Estimated by a model fitted to DFT

Calculations on Cu$_{6}$Sn$_{5}$(001)/Pd$_{3}$S(001) with ML-estimated r²SCAN+rVV10 yield a work per unit area to separate the interface into two free surfaces of 2.64 J m⁻².
Calculations on I4/mmm In(101) on Pbca ZnSb(001) with ML-estimated r²SCAN+rVV10 (remark: this method failed a lab check: work of separation) yield a work per unit area to separate the interface into two free surfaces of 0.72 J m⁻².
Calculations on Pd$_{3}$Te$_{2}$(110)/PdHg(101) with ML-estimated r²SCAN+rVV10 yield a work per unit area to separate the interface into two free surfaces of 1.68 J m⁻².
With ML-estimated r²SCAN+rVV10, we obtain for AlN(10$\bar{1}$0)/CaSb$_{2}$O$_{6}$(11$\bar{2}$0) a work per unit area to separate the interface into two free surfaces of 3.06 J m⁻².